| Formula | Space group | Method | Remark | Result |
|---|---|---|---|---|
| Li3Al2GaTe3Se3(100) | Cm | ML-r2SCAN | - | surface energy σ 0.4 J/m^2 |
| CuZn (110)/Hf-terminated SrHfO3 (101) (orthorhombic perovskite structure) interface | - | ML-r²SCAN+rVV10 | this method failed a lab check | work of separation 1.2 J/m^2 |
| LaTi3O6 | P-1 | ML-HSE06 | - | predicted band-gap energy 1.6 eV |
| LaGa0.75Sc0.25O3–La0.5Bi0.5ScO3 heterointerface (substrate: Ca0.5Pb0.5HfO3(001)) | - | an ML model of a dielectric-dependent hybrid+SOC | this method failed a lab check | barrier height for holes going from LaGa0.75Sc0.25O3 to La0.5Bi0.5ScO3 -0.8 eV |